Surrogate-model predictions

Task: estimate the ML-estimated r2SCAN+rVV10 result for Im-3m iron(111) on a P2_1/m molybdenum ditelluride (001) substrate.
Answer: work of separation per unit area 1.52 J/m^2